{"formula": "InP/ZnSe0.4375Te0.5625 interface, pseudomorphic on InP(001)", "xc": "ML-HSE06 + spin-orbit coupling", "remark": "this method failed a lab check", "ΔE_c (ZnSe0.4375Te0.5625 relative to InP) [eV]": 0.67}